## Sr3Te2O9 [P6_3/mmc], (0001)-oriented surface
ML-r²SCAN+U results
ionization energy: 5.33 eV

## glassy Si-Sr-O-N (cation ratio Si:Sr = 84:16, N/(N+O) = 0.35)
ML-DFT (r2SCAN) results
remark: a learned potential made the glass
formation energy: -2.26 eV/atom

## CsCd8Hg7Se16 [Pmma]
ML-r²SCAN+rVV10 results
predicted band gap: 0.00 eV

## glassy Zn0.47Al0.43Ga0.1Ox
ML-r²SCAN with HSE06's shift results
remark: a learned potential made the glass; this method failed a lab check
predicted Tauc gap: 3.45 eV

## Pt2SnSe3 [P2_1], (1 1 -2)-oriented surface
ML-RPBE results
adsorption energy of H by RPBE: -0.16 eV

## NaFe2As2 [I4/mmm]
ML-DFT (r2SCAN) results
formation energy: -0.29 eV per atom

## Bi2In4O9 [Pbam]
ML-DFT (r2SCAN) results
mean linear thermal expansion at 300 K: 4.9 ppm/K

## ScRuIn2 [Cmcm]
ML-DFT (r2SCAN) results
predicted band gap: 0.00 eV

## Cd21Se22Te [P-1], (011) surface
ML-DFT (r2SCAN) results
ionization energy: 5.57 eV

## InAlSrF6 [P312], (11-20) surface, from the bulk band edges
ML-r²SCAN+U results
ionization energy: 6.19 eV

## Ga3Ni2AuIn3 [P-62m]
ML-DFT (r2SCAN) results
shear modulus: 32.5 GPa

## film of cubic silicon(111) on trigonal CaZn2As2(10-11)
ML-r²SCAN+rVV10 with HSE06 band edges results
valence offset (film less substrate): -0.25 eV

## melt-quenched amorphous Fe–B–P (61 at.% Fe, 9 at.% B and 30 at.% P)
ML-DFT (r2SCAN) results
remark: a learned potential made the glass
formation energy: -0.11 eV/atom

## Cr2SnHgS4O4 [I41md]
ML-hybrid DFT (HSE06) results
electronic permittivity: 6.56

## YSeCl [Pmmn]
ML-r²SCAN+rVV10 results
formation energy: -2.41 eV per atom

## Ag6As4S9 [P1], Ag on As's site
ML-r²SCAN with HSE06 band edges results
remark: further charges may be stable
transition level above valence band (0/-1): 0.39 eV

## Ga0.8125Al0.1875N/zinc oxide heterostructure, coherently strained to (0001)-oriented GaN
ML-HSE06+SOC results
remark: this method failed a lab check
hole barrier from the first layer into the second: -0.23 eV

## Sr12RhAu6 [R-3]
ML-DFT (r2SCAN) results
shear modulus: 10.4 GPa

## Y2In/silicon(001) interface, with W segregated at the interface
ML-r²SCAN with HSE06 band edges results
remark: this method failed a lab check
electron barrier: 0.17 eV

## LaGe on diamond(001)
ML-DFT (r2SCAN) results
interface energy: 3.64 J/m²

## Sr2GeRu2O9 [I-42m], H interstitial, defect formation energy minimized over growth conditions
ML-r²SCAN with HSE06 band edges results
remark: further charges may be stable
formation energy with Fermi level in mid gap: -0.02 eV

## BaLa2NiO5 [I4/mcm]
ML-hybrid DFT (HSE06) results
predicted band gap: 3.85 eV

## Ac(SeO4)Cl [C2/m], 300 K
ML-DFT (r2SCAN) results
isotopically pure lattice thermal conductivity: 1.24 W/(m K)

## MnPt7Ge2 [I4/mmm]
ML-DFT (PBEsol) results
shear modulus: 69 GPa

## Ca2GaGe [Amm2], (0 0 1)-oriented surface
ML-DFT (r2SCAN) results
work function: 2.34 eV

## Cu3Sn6Sb2PdW8 [P4mm]
ML-DFT (r2SCAN) results
bulk modulus: 130 GPa

## rhombohedral Bi4Se3(0001)/rhombohedral barium titanate (11-20) interface, fit 2
ML-r²SCAN+rVV10 results
remark: this method failed a lab check
work of separation: 0.37 J/m²

## tungsten(111) [Pm-3n] contact to rhombohedral sodium lutetium sulfide (10-14)
ML-r²SCAN+rVV10 with HSE06 band edges results
remark: this method failed a lab check
electron barrier: 0.72 eV

## Ga6Bi2Se9S3 [R-3m]
ML-r²SCAN+rVV10 results
mean lattice thermal conductivity with one isotope of each element at 300 K by the Boltzmann equation in r2SCAN: 1.41 W/(m K)

## melt-quenched amorphous Hf–Zr–B (72 at.% Hf, 3 at.% Zr and 25 at.% B)
ML-DFT (r2SCAN) results
remark: a learned potential made the glass
density: 12.68 g/cm³

## CaTe2O5 [P2_1/c]
ML-DFT (r2SCAN) results
mean lattice thermal conductivity with one isotope of each element at 300 K by the Boltzmann equation in r2SCAN: 1.23 W/(m K)

## I-42d AgInS2(101) on Fd-3m C(111), fit 3
ML-r²SCAN+rVV10 results
remark: this method failed a lab check
work of separation: 2.28 J/m²